Estimates for ideal, clean interfaces

[estimated r2SCAN+rVV10] Al3Sc (111) deposited on Ta-terminated TaN (0001) (tungsten carbide structure) (remark: this method has passed no lab check, and failed one on pairs that react): W_sep = 4.26 J m-2